# Output of a DFT surrogate for possibly hypothetical materials (not first-principles results)

Formula	Space group	Case	Method	Remark	Transition level above valence band (+1/0) [eV]
tetragonal SrTiN2	#129	S-on-N substitution (S_N)	ML-r2SCAN with HSE06 band edges	further charges may be stable	1.96
orthorhombic Bi2Al4O9	#55	Sb-on-Bi substitution (Sb_Bi)	ML-HSE	further charges may be stable	0.92
scheelite-type KIO4	-	F-on-O substitution (F_O)	ML-HSE	further charges may be stable	2.42
triclinic Ga27As26N	#1	Mg-on-Ga substitution (Mg_Ga)	ML-r2SCAN with HSE06 band edges	further charges may be stable	0.01
monoclinic Be4(P2S6)3	#12	P-on-S antisite defect (P_S)	ML-DD-RSH-CAM	further charges may be stable	1.29
cubic ordered MgSe0.75S0.25	#215	native S interstitial (S_i)	ML-r2SCAN with HSE06 band edges	further charges may be stable	0.55
H2O	Fm-3m	interstitial H	ML-DD-RSH-CAM	further charges may be stable	8.05
Sr3(BO3)2	C2	B vacancy	ML-HSE	further charges may be stable	1.56
monoclinic CuZn2WO6	#14	C-on-O substitution (C_O)	ML-r2SCAN with HSE06 band edges	further charges may be stable	2.20
triclinic AuSeO3	#2	F-on-O substitution (F_O)	ML-HSE	further charges may be stable	1.14
tetragonal AgMg2InS4	#121	Mg-on-Ag antisite defect (Mg_Ag)	ML-HSE	further charges may be stable	2.76
rhombohedral ordered CdSe0.2S0.8	#160	Tb-on-Cd substitution (Tb_Cd)	ML-HSE	further charges may be stable; 4f levels left out	1.68
monoclinic Ca3W2O9	#15	O vacancy (V_O)	ML-HSE	further charges may be stable	3.96
orthorhombic Ba2BiVO6	#36	native O interstitial (O_i)	ML-r2SCAN with HSE06 band edges	further charges may be stable	0.61
cubic Ba2AgSb	#225	Te-on-Sb substitution (Te_Sb)	ML-r2SCAN+rVV10 with HSE06 band edges	further charges may be stable	0.41
orthorhombic Sr2ZnSb2	#72	Al-on-Zn substitution (Al_Zn)	ML-r2SCAN+rVV10 with HSE06 band edges	further charges may be stable	0.74
monoclinic LaAlAs2	#14	As vacancy (V_As)	ML-r2SCAN+rVV10 with HSE06 band edges	further charges may be stable	0.98
orthorhombic CoGeTe	#61	F-on-Te substitution (F_Te)	ML-r2SCAN with HSE06 band edges	further charges may be stable	0.39
cubic CaS	#225	N-on-S substitution (N_S)	ML-DD-RSH-CAM	further charges may be stable	1.15
hexagonal NaCuTe	#194	Gd-on-Na substitution (Gd_Na)	ML-HSE	further charges may be stable; 4f levels left out	1.18
monoclinic KSc3TlTe5S4	#7	Li interstitial (Li_i)	ML-r2SCAN with HSE06 band edges	further charges may be stable	0.73
lead monoselenide	No. 225	Ho substitutional on Pb	ML-r2SCAN+rVV10 with HSE06 band edges	further charges may be stable; 4f levels left out	0.72
hexagonal CaAgP	#194	S-on-P substitution (S_P)	ML-r2SCAN with HSE06 band edges	further charges may be stable	0.68
MgGeP2	I-42d	P vacancy	ML-DD-RSH-CAM	further charges may be stable	0.83
trigonal La2O3	#164	Zr-on-La substitution (Zr_La)	ML-PBE0	further charges may be stable	5.04
orthorhombic KNaTe	#62	Sr-on-K substitution (Sr_K)	ML-HSE	further charges may be stable	2.90
rhombohedral GaAlO3	#155	Si-on-Ga substitution (Si_Ga)	ML-r2SCAN with HSE06 band edges	further charges may be stable	5.99
orthorhombic HoInS2	#62	Mg-on-In substitution (Mg_In)	ML-HSE	further charges may be stable; 4f levels left out	1.16
tetragonal Mg2GeTe4	#82	native Ge interstitial (Ge_i)	ML-r2SCAN+rVV10 with HSE06 band edges	further charges may be stable	0.90
tetragonal CdSnP2	#122	Nd-on-Cd substitution (Nd_Cd)	ML-HSE	further charges may be stable; 4f levels left out	1.21
LiAuF4	C2/c	Cl on F's site	ML-HSE	further charges may be stable	0.82
Ba2Mg(BO3)2	R-3m	Cl on O's site	ML-HSE	further charges may be stable	4.55